Rough figures, taken from calculations and perturbed at random

θ-Al2O3, Hf substituting Al and migrating via a Al vacancy carrying total charge -2
functional: approximate HSE06
migration energy (along [0 1 0]): 2.56 eV

monoclinic HfO2, complex of Nb on the Hf site and S on the O site
functional: approximate HSE06
remark: some electrons of Nb_Hf–S_O(-2) may be the host's own; a level of Nb_Hf–S_O may be missing
energy lowering upon pairing, Nb_Hf(-1) + S_O(-1) → Nb_Hf–S_O(-2): 0.35 eV

m-ZrO2, Y atom occupying a Zr site paired with a missing O atom
functional: approximate HSE06
binding energy (attraction positive) for Y_Zr(-1) + v_O(+2) → Y_Zr–v_O(+1): 0.26 eV